In place of calculations or measurements, all entries below give a machine-learned model's estimate of what the named method would yield. Some random noise has been added.

The relaxed work of adhesion that ML-predicted r2SCAN+rVV10 assigns to the Ni(111)/N-ended ε-Fe2N-type Ta2N(11-21) interface after the addition of an amount of H equivalent to 0.58 ML (remark: this method has passed no lab check, and failed one on pairs that react) is 1.8 J/m2.
The short answer is that the ML-predicted r2SCAN+rVV10 relaxed work of separation (cost per unit area of detaching the film, with the impurity on the more favourable face) for Ir(111) bonded to MoB2(10-14) (rhombohedral MoB2 structure) with 8.6 atoms of H per square nanometre in between (remark: this method has passed no lab check, and failed one on pairs that react) is 2.43 J/m2.
ML-predicted HSE06 predicts the binding energy for a pair of adjacent defects in 3C-SiC comprising a single W interstitial and Ti at an interstitial site (remark: all defects neutral) to be 2.8 eV.
Applied to the Mo interstitial paired with Ag at a site normally held by Be at nearest-neighbour distance in BeO (P63mc), ML-predicted HSE06 gives the defect binding energy (pair and separate parts all uncharged, positive means bound) as about 6.9 eV.
According to ML-predicted r2SCAN, the interface segregation energy for the ZrC/Si(110) heterointerface hosting interstitial Co (remark: an idealized interface) equals -1.7 eV.
With exchange and correlation described by ML-predicted HSE06, the interstitial trapping energy (energy before capture minus energy after, neutral charge states throughout) for the As2V complex in Ge (Fd-3m) with an extra Na atom between lattice sites attached is 1.7 eV.
With ML-predicted r2SCAN, the segregation energy (minimum dopant energy over interface sites minus its energy within the semiconductor) for the amorphous Ti0.6Zn0.4O1.6/SiGe(001) heterointerface hosting one S atom in place of a host Si atom (remark: an idealized interface; a learned potential made the glass) is -1.5 eV.
The predicted impurity-modified work of separation for the Rh(111)/LiGaO2(010) (β-NaFeO2 structure) interface with 7.5e14 atoms/cm² of S (remark: this method failed a lab check: a work of adhesion's change between two substrates), using ML-predicted r2SCAN+rVV10, is 0.40 J/m².
In ML-predicted HSE06, the neutral-pair binding energy (positive when the pair is more stable than its separate neutral parts) associated with the first-neighbour pair formed by As substituting for S and the Co_i defect in zinc-blende ZnS is 3.51 eV.
The short answer is that the ML-predicted HSE06 complex binding energy (sum of the two neutral formation energies minus that of the neutral pair) for an interstitial vanadium atom and F occupying one Ge site in adjacent positions in the SiGe, ordered as zinc blende (the real alloy is random) lattice is 2.62 eV.
The value we adopt for the ML-predicted HSE06 binding energy of the first-neighbour pair formed by the Ga_Ge substitutional defect and Li on the Ge sublattice in SiGe, ordered as zinc blende (the real alloy is random) (remark: all defects neutral) is 0.45 eV.
Next is a defect pair in SiGe, ordered as zinc blende (the real alloy is random) with C substituting for Ge next to an extra Mn atom between lattice sites, where ML-predicted HSE06 puts the neutral-pair binding energy at about 0.6 eV.
Applied to an interface holding 9.8 H atoms per square nanometre between Cd(0001) and B-ended Mo2B(001) (CuAl2 structure) (remark: this method has passed no lab check, and failed one on pairs that react), ML-predicted r2SCAN+rVV10 gives the impurity-modified work of separation as 0.9 J/m2.
The ML-predicted r2SCAN functional places the interface segregation energy (lowest-energy interface site minus semiconductor bulk site) for interstitial O where Mo3Ga meets Si(110) (remark: an idealized interface) at about -0.53 eV.
Note that the ML-predicted HSE06 neutral-state binding energy for SrTiO3 with an extra Mo atom between lattice sites sitting right next to Ba occupying one Ti site is about 3.9 eV.
Note that the ML-predicted HSE06 neutral complex binding energy for the first-neighbour pair formed by Si occupying one O site and the Zr interstitial in CeO2 (Fm-3m) is 1.1 eV.
Entry for the Cu interstitial and an interstitial Mo atom in adjacent positions in the Sc2O3 lattice: ML-predicted HSE06 pair binding energy (energy of the isolated neutral defects minus that of the neutral pair) = 0.1 eV.
Turning to a pair of adjacent defects in SiGe (F-43m) comprising one Mg atom in place of a host Ge atom and one Zr atom in place of a host Si atom, the ML-predicted HSE06 neutral binding energy (referenced to the two isolated neutral defects, positive if pairing is favoured) amounts to 2.1 eV.
